Properties predicted by machine learning for materials that may not exist

trigonal SrMg2As2(0001)/orthorhombic Cu2ZnSiSe4(010), lattice match 2; ML-r2SCAN+rVV10 (remark: this method failed a lab check); work of separation 0.65 J/m²
KBC9N3F5 (#2); ML-r2SCANh; electronic permittivity 2.51
Ti3V3HS6O6 (Cc); ML-r2SCAN meta-GGA; energy of formation -2.05 eV per atom
Pd (Fm-3m), dilute Co solute; ML-r2SCAN meta-GGA; heat of solution from its element -0.13 eV
Ca2SeAt2 (P-3m1); ML-r2SCAN+rVV10; hole mass 0.82 m_e
a-Si0.63Al0.37OxNy (N/(N+O) = 0.36); ML-r2SCAN meta-GGA (remark: a learned potential made the glass); formation energy -2.23 eV/atom
Ca4Zr3TeO12 (#229); ML-r2SCAN meta-GGA; estimated band gap 1.85 eV
K4Ba3Sr3F16 (#12); ML-r2SCAN+U (remark: without LO-TO splitting); top optical phonon 356 cm⁻¹